CeMoF$_6$ (Fm-3m, cubic) | ML-r2SCAN+U | Poisson's ratio 0.352
Sr$_2$HfSnO$_6$ (Fm-3m, cubic) | ML-r2SCAN meta-GGA | Poisson's ratio 0.255